Rough figures, taken from calculations and perturbed at random

Compound & Space group & System & Theory & Result \\
\hline
diamond cubic Si & - & Sb_Si substitution next to Zn on the Si site & approximate HSE06 & fixed-charge binding energy (q = 0) 1.05 eV \\
quartz (SiO2) & P3221 & nearest-neighbor pair of an extra, interstitial sodium atom and a Sn_Si substitution & approximate HSE06 & binding energy associated with Sn_Si(-1) + Na_i(+1) → Sn_Si–Na_i(0) 1.64 eV \\